Estimates, from a fitted model

Columns: ML-estimated E_g [eV]; ML-estimated formation enthalpy [eV per atom]; ML-estimated Debye temperature [kelvins]; ML-estimated thermal conductivity [W/(m K)]; ML-estimated bulk modulus [GPa]
tetragonal TeZnBi (space group P4/nmm): 0.46 -0.28 150 1.60 31.8
MoS1.1Se0.9: 1.7 -0.90 280 36.4 52
Cs₀.₈Rb₀.₂Cl: 7.9 -2.29 170 0.66 17.9
Cu₂SO₃.₉₇Se₀.₀₃: 3.5 -1.09 300 1.37 49.5
CsBS2: 3.8 -1.04 150 1.42 13.7
Ba0.5Sr0.5O: 4.6 -2.94 340 2.45 82
Ca₂ZnAs₂: 1.5 -1.04 330 2.11 53
CsZn3Cd6SbSe11: 1.8 -0.73 190 0.71 39.1
HoCo₀.₉Cu₀.₁O₃: 1.4 -2.63 460 3.68 201
Ba₆GeIn₂Se₁₁: 2.1 -1.66 190 0.60 36.3
La₀.₉₆Nd₀.₀₄OBr: 5.3 -3.36 260 2.49 57
triclinic In₁.₅Cu₀.₃Se₂.₇ (space group P1): 1.1 -0.59 190 1.99 35.8
Li₂ZnSiSe₄: 3.1 -1.01 260 2.31 43.4
orthorhombic Na₂Pd₃S₄ (space group Fddd): 1.3 -0.69 240 2.86 47.6
BaMgCl₄: 7.5 -2.61 220 1.01 29.8
Tb₀.₁₅Bi₀.₈₅PO₄: 4.1 -2.24 350 1.69 71